PaYBa2O6 (No. 225), (311) surface plane by ML-r2SCAN+rVV10 => γ_surf 1.37 J/m^2